{"compound": "trigonal Sc2SbTe5", "space_group": "#156", "method": "ML-HSE06", "predicted band gap [eV]": 0.00}
{"compound": "TiSnO4", "space_group": "Cmmm", "system": "(100) surface", "method": "ML-r²SCAN", "specific surface energy [J/m^2]": 1.13}
{"compound": "monoclinic AgGeSbO5", "space_group": "#15", "system": "Si_Sb defect", "method": "ML-HSE06", "remark": "further charges may be stable", "acceptor level (-/0) above Ev [eV]": 0.72}
{"compound": "tetragonal SeMg2AlS4", "space_group": "#121", "system": "V_S defect", "method": "ML-HSE06", "remark": "further charges may be stable", "acceptor level (-/0) above Ev [eV]": 1.54}
{"compound": "amorphous Hf20.1Si7.9Nb2.6Zr2.3O67.1", "method": "ML-r2SCAN with HSE06's shift", "remark": "a learned potential made the glass; this method failed a lab check", "predicted Tauc gap [eV]": 4.67}
{"compound": "rhombohedral Sc6WS12", "space_group": "#148", "system": "(0001) slab", "method": "an ML model of the study of adsorption in HSE06+D4 (starting from r2SCAN's structures)", "E_ads of CO (HSE06+D4) [eV]": -0.57}
{"compound": "monoclinic AuScTe3", "space_group": "#12", "method": "ML-r2SCAN+rVV10", "predicted band gap [eV]": 0.00}
{"compound": "Sc2MgPt", "space_group": "P4/mmm", "method": "ML-r²SCAN", "ħω_p [eV]": 4.21}
{"compound": "Ge (001) covered by K", "method": "ML-r2SCAN with HSE06 band edges", "remark": "this method failed a lab check", "n-type Schottky barrier [eV]": 0.68}
{"compound": "orthorhombic Co5Ir3", "space_group": "#65", "system": "V_Ir^× defect, Ir-rich", "method": "ML-r²SCAN", "formation energy E_f [eV]": 1.61}
{"compound": "CaO", "space_group": "Fm-3m", "system": "N on O's site", "method": "ML-r²SCAN", "remark": "further charges may be stable", "acceptor level (-/0) above Ev [eV]": 2.39}
{"compound": "amorphous SiTeS (atomic ratio Si:Te:S = 12:32:56)", "method": "ML-r2SCAN with HSE06's shift", "remark": "a learned potential made the glass; this method failed a lab check", "predicted Tauc gap [eV]": 0.95}